A fitted model's guesses for known or invented materials (not simulated directly)

Within ML-r²SCAN+rVV10, InGaN2(100) (Pmc21) [wurtzite (11-20)] on LiF(100) (Fm-3m) (remark: this method failed a lab check) is found to have an interfacial work of separation of 0.70 J m-2.
Within ML-r²SCAN and r²SCAN+rVV10, Ga3ZnAlMgSe6 (space group Pmc21) is found to have a static k value of 9.4.
Within ML-r2SCAN, SnCaTeO6 (space group P312) is found to have an electron effective mass of 0.44 mₑ.
Within ML-HSE06, InSr2AgO4 (space group P3m1) is found to have a high-frequency relative permittivity of 3.64.
Within ML-r2SCAN, VSi2Bi2AsO12 (100) (space group P21/c) is found to have a surface formation energy of 0.53 J m-2.
Al2InPt9 (space group P4/mmm) was studied in ML-r2SCAN, where its estimated VBM–CBM gap equals 0.00 eV.
Within ML-r²SCAN+rVV10, monolayer SnSe2 on Pb(110) is found to have a Wad (unrelaxed) of 0.70 J m-2.
Within ML-r²SCAN with HSE06 band edges, N_O in AlTlO2 (space group P63/mmc) (remark: further charges may be stable) is found to have an E(0/−) - E_VBM of 0.37 eV.
Within ML-r2SCAN, CrNb2Zr3Si3 (01-14) (space group P3m1) is found to have a surface formation energy of 2.19 J m-2.
Within ML-r2SCAN, amorphous Sn20.5In9Al6.5O64.1 (remark: a learned potential made the glass) is found to have a low-frequency dielectric constant of 14.2.
crystalline Tc3Pd on amorphous Al2O3 was studied in ML-r2SCAN (remark: a learned potential made the glass), where its W_sep (unrelaxed) equals 1.67 J m-2.
Within ML-r2SCAN, Hg5Mg4Sb (021) (space group Cmmm) is found to have a work function Φ of 4.02 eV.